- monolayer MoSi2N4 on As(01-12): ML-r2SCAN+rVV10 unrelaxed work of separation 0.32 J/m²
- I4/mmm strontium peroxide (001)/P4$_2$/nmc hafnium oxide (001) interface: ML-r2SCAN+rVV10 with HSE06 band edges valence offset (film less substrate) 1.70 eV
- PdK$_{8}$I$_{6}$ in Fm$\bar{3}$m: ML-r²SCAN electronic permittivity by r2SCAN 3.13
- Mg3Au2Ga in Fd-3m: ML-r²SCAN formation energy -0.48 eV per atom
- CdSnSbAs in #9: ML-r²SCAN plasma frequency 0.68 eV
- Cr2GeTe4 in Fd-3m: ML-HSE predicted band gap 0.00 eV
- C$_{14}$H$_{12}$BClF$_4$O$_2$ in #2: ML-HSE predicted band gap 3.79 eV
- amorphous La68Hf28Zr4 oxide: ML-r2SCAN+rVV10 (remark: a learned potential made the glass) formation energy -3.74 eV/atom